Estimates, from a fitted model

Columns: ML-estimated elastic constant C12 [GPa]; ML-estimated room-temperature thermal conductivity [W/(m K)]; ML-estimated atomic volume Ω [Å³]; ML-estimated Debye temperature [K]; ML-estimated melting point [kelvin]
BaF3Rb | 22.0 1.89 22 245 1299
GdBCo3Rh | 122 17.2 13.2 368 1674
Y0.3Tb0.7 | 25.8 7.8 32 183 1507
YRu | 78 69 19.6 284 1854
AgCl0.11Br0.89 | 34.4 0.56 24 146 686
germanium carbide (GeC) | 114 536 11.9 741 2030
Co2O | 129 18.6 10.4 363 1550
Cd2MgP6 | 40.1 3.74 23 323 1117